Machine-learning estimates for real and hypothetical materials (not simulated directly).

compound & space group & system & functional & remark & result \\
\hline
CdAlS$_3$ & P$\bar{3}$1m, No. 162 & - & ML-r²SCAN & - & electronic permittivity by r2SCAN 6.55 \\
InAlSb (In content 81.25%)/InAlSb (In content 43.75%) heterojunction (substrate: In$_{0.8125}$Ga$_{0.1875}$Sb(001)) & - & - & ML-HSE06 with spin–orbit coupling & this method failed a lab check & hole barrier from the first layer into the second 0.09 eV \\
CuFeAsI & R$\bar{3}$m, No. 166 & - & ML-HSE & - & estimated band gap 0.18 eV \\
SrNbVO6 & Pnma & (100) surface & ML-r²SCAN & - & ionization energy 7.66 eV \\
InSr$_2$Ba$_2$ & C2/c, No. 15 & - & ML-r²SCAN & - & formation energy -0.24 eV/atom \\
(31$\bar{1}$)-oriented Mg$_3$K$_2$H$_8$ surface & C2/m, No. 12 & - & ML-r²SCAN & - & ionization energy 5.01 eV \\
R-3m CdCN2(01-12) on P4/nmm BiOF(001) & - & - & ML-r2SCAN+rVV10 & this method failed a lab check & work of separation 0.49 J/m² \\
NbScN$_2$ & R3m, No. 160 & S on the N site & ML-HSE & further charges may be stable & transition level above valence band (+1/0) 0.80 eV \\
single-layer Sb$_2$Te$_3$ in contact with Ru(11$\bar{2}$0) & - & - & ML-r2SCAN+rVV10 & - & unrelaxed work of separation 4.24 J/m² \\
Nb contact to In$_2$AsP(001) & - & - & ML-r²SCAN & - & interface energy -0.48 J/m² \\
P42/mnm MnF2(110) on P-4m2 InGaP2(100) [zincblende (110)] & - & - & ML-r2SCAN+rVV10 & this method failed a lab check & work of separation 0.71 J/m² \\
Al$_{0.125}$Ga$_{0.875}$As$_{0.5}$Sb$_{0.5}$/In$_{0.6875}$Al$_{0.3125}$As$_{0.6875}$P$_{0.3125}$ heterojunction (substrate: InAs$_{0.8125}$P$_{0.1875}$(001)) & - & - & ML-HSE06 with spin–orbit coupling & this method failed a lab check & electron barrier from the first layer into the second -0.07 eV \\